ML estimates for real and hypothetical materials (not simulated directly).

Task: estimate the ML-r²SCAN result for Ag1 Co2 Zr5 (I4/mcm, No. 140).
Answer: Debye temperature 226 K

Task: estimate the ML-r²SCAN result for Ba12 In1 Pd5 (Immm, No. 71).
Answer: Debye temperature 122 K

Task: estimate the ML-r²SCAN result for Ca1 Mg2 Sn2 Y1 (P-3m1, No. 164).
Answer: Debye temperature 313 K

Task: estimate the ML-r²SCAN result for As11 Ni6 P1 Pd2 Sc8 (P-4m2, No. 115).
Answer: Debye temperature 357 K

Q: What does ML-r²SCAN give for Au2 Ba1 Fe6 (P4/mmm, No. 123)?
A: The Debye temperature is 231 K.

Task: estimate the ML-r²SCAN result for Er1 V12 (Ccce, No. 68).
Answer: Debye temperature 305 K

Q: What does ML-r²SCAN give for Dy1 Eu2 Ga2 Pt3 Se5 (Ibam, No. 72)?
A: The Debye temperature is 217 K.

Task: estimate the ML-r²SCAN result for Sr3Pd3In2Sn (P3).
Answer: Debye temperature 192 K